Estimated by a model fitted to DFT

crystal, space group, system, theory, result
zinc-blende gallium arsenide, "F4̄3m, No. 216", I dopant on an As site complexed with an Y dopant on a Ga site, ML-predicted hybrid DFT (HSE06), Eb (positive = bound) for EF = Ev + Eg/2 0.18 eV
rutile GeO2, P42/mnm, Ni on Ge's site next to interstitial H, ML-predicted hybrid DFT (HSE06), Eb (positive = bound) for Ni_Ge⁻² + Hᵢ⁺¹ -> (Ni_Ge-Hᵢ)⁻¹ 1.54 eV
alpha-quartz silica, "P3₂21, No. 154", As dopant on an O site complexed with an interstitial N atom, surrogate hybrid DFT (HSE06), Eb (positive = bound) for neutral defects 2.62 eV
cubic gallium phosphide, -, Re dopant on a Ga site complexed with an interstitial Co atom, estimated hybrid DFT (HSE06), Eb (positive = bound) for Re_Ga⁰ + Coᵢ⁰ -> (Re_Ga-Coᵢ)⁰ 0.85 eV
c-silicon, -, substitutional C atom complexed with a substitutional Cr atom, ML-estimated hybrid DFT (HSE06), Eb (positive = bound) for C_Si⁰ + Cr_Si⁺¹ -> (C_Si-Cr_Si)⁺¹ 0.25 eV
HZO, "Pc, No. 7", "N dopant on an O site complexed with a Ti dopant on a Zr site, modeled as an ordered alloy", ML-hybrid DFT (HSE06), Eb (positive = bound) for N_O⁺³ + Ti_Zr⁰ -> (N_O-Ti_Zr)⁺³ 1.17 eV
zinc-blende boron nitride, -, Mg dopant on a B site complexed with an interstitial Li atom, ML-hybrid DFT (HSE06), Eb (positive = bound) for Mg_B⁻¹ + Liᵢ⁺¹ -> (Mg_B-Liᵢ)⁰ 1.48 eV
cubic zinc sulfide, -, N dopant on a S site complexed with a Na dopant on a Zn site, ML-hybrid DFT (HSE06), Eb (positive = bound) for N_S⁻¹ + Na_Zn⁻¹ -> (N_S-Na_Zn)⁻² -0.24 eV
θ-alumina, -, La dopant on an Al site complexed with an interstitial H atom, estimated hybrid DFT (HSE06), "Eb (positive = bound) for n-type limit, EF = Ec 0.26 eV"
fluorite ceria, -, N dopant on an O site complexed with a P dopant on a Ce site, ML-hybrid DFT (HSE06), Eb (positive = bound) for neutral defects 2.51 eV
zinc-blende AlAs, F-43m, I on As's site next to interstitial Be, surrogate hybrid DFT (HSE06), Eb (positive = bound) for neutral defects 0.53 eV
HfSiO4, I41/amd, Ga on O's site next to a vacancy of Si, ML-hybrid DFT (HSE06), Eb (positive = bound) for Ga_O⁺¹ + V_Si⁻⁴ -> (Ga_O-V_Si)⁻³ 4.94 eV
o-hafnium oxide, "Pca2₁, No. 29", B dopant on a Hf site complexed with a Ca dopant on a Hf site, ML-hybrid DFT (HSE06), Eb (positive = bound) for Fermi level at the host's own trapped hole's level 1.46 eV
bixbyite In2O3, Ia-3, Li on In's site next to Te on O's site, ML-predicted hybrid DFT (HSE06), Eb (positive = bound) for Li_In⁻² + Te_O⁺² -> (Li_In-Te_O)⁰ 3.26 eV
wurtzite GaN, P63mc, C on N's site next to Hf on Ga's site, ML-predicted hybrid DFT (HSE06), Eb (positive = bound) for EF = Ev + Eg/2 0.5 eV
β-gallium oxide, -, N dopant on an O site complexed with a Re dopant on a Ga site, ML-estimated hybrid DFT (HSE06), Eb (positive = bound) for N_O⁰ + Re_Ga⁺² -> (N_O-Re_Ga)⁺² 1.05 eV